Machine-learning estimates (not first-principles results)

ML-r2SCAN+rVV10 run on (0001) Th2SiS surface (R-3m) finished: vacuum work function = 4.0 eV
ML-DFT-r2SCAN run on (20-1) Sr4TlIr3O12 surface (C2/m) finished: vacuum work function = 4.0 eV
ML-DFT-r2SCAN run on (11-23) CaMo6S8 surface (R-3) finished: vacuum work function = 5.1 eV
ML-DFT-r2SCAN run on (112) Th21In14Mo2HC8 surface (I4/mmm) finished: vacuum work function = 3.2 eV